Surrogate-model predictions

{"compound": "hexagonal Ti₂InN(101̄0) on top of orthorhombic TaB(010)", "method": "surrogate r2SCAN+rVV10", "work of separation [J m-2]": 2.68}
{"compound": "hexagonal AlB₂(101̄1) on top of cubic MgRh₂O₄(110)", "method": "surrogate r2SCAN+rVV10", "remark": "this method failed a lab check: work of separation", "work of separation [J m-2]": 4.1}
{"compound": "cubic Rh₂P(111) on top of hexagonal Tm(101̄0)", "method": "surrogate r2SCAN+rVV10", "work of separation [J m-2]": 3.85}
{"compound": "cubic Nb₃Te(100) on top of rhombohedral SrSn₂As₂(0001)", "method": "surrogate r2SCAN+rVV10", "work of separation [J m-2]": 1.94}
{"compound": "hexagonal NbB₂(0001) on top of trigonal Co₂AlSi₂(011̄1)", "method": "surrogate r2SCAN+rVV10", "work of separation [J m-2]": 4.63}
{"compound": "cubic HfMo₂(110) on top of monoclinic Lu₂WO₆(101)", "method": "surrogate r2SCAN+rVV10", "remark": "this method failed a lab check: work of separation", "work of separation [J m-2]": 2.78}
{"compound": "cubic V(110) on top of TiSi₂(001) [Cmcm]", "method": "surrogate r2SCAN+rVV10", "work of separation [J m-2]": 4.22}
{"compound": "Fd-3m LuRh2(111) on I4/mmm MoSi2(110)", "method": "surrogate r2SCAN+rVV10", "work of separation [J m-2]": 4.39}